Machine-learning estimates, not calculations

compound  space group  system  method  result
β-Ga2O3  -  interstitial Ga next to interstitial Ga  ML-predicted HSE06  binding energy for all-neutral constituents 0.69 eV
monoclinic HfO2  P21/c  interstitial lithium beside an yttrium atom occupying a hafnium site  surrogate HSE06  charge-conserving binding energy for Y_Hf(-1) + Li_i(+1) → Y_Hf–Li_i(0) 0.32 eV
zinc-blende InP  F-43m  nearest-neighbour configuration of a single N atom replacing P and Na occupying one In site  surrogate HSE06  binding energy associated with N_P(0) + Na_In(-2) → N_P–Na_In(-2) 0.59 eV
SiC  P63mc  Cu migration by the interstitial mechanism, 4H, charge -1  surrogate r2SCAN  energy barrier for diffusion (excluding formation) 1.76 eV
monoclinic ZrO2  P21/c  first-neighbour pair formed by the V_Zr defect and the Se-on-O substitution  ML-HSE06  binding energy associated with Se_O(0) + v_Zr(0) → Se_O–v_Zr(0) 4.41 eV
h-BN  -  interstitial Cl next to interstitial O  ML-estimated HSE06  binding energy for all-neutral constituents 2.62 eV
α-quartz SiO2  P3221  zirconium at a silicon site next to a beryllium interstitial  estimated HSE06  complex binding energy for total charge +1 1.15 eV
Hf0.5Zr0.5O2 in hafnia's polar orthorhombic form, with Hf and Zr in alternate (001) planes  -  nearest-neighbour configuration of Br substituting for O and a single La atom replacing Zr  estimated HSE06  binding energy (positive if they attract) (Br_O(-1) + La_Zr(-1) → Br_O–La_Zr(-2)) 0.41 eV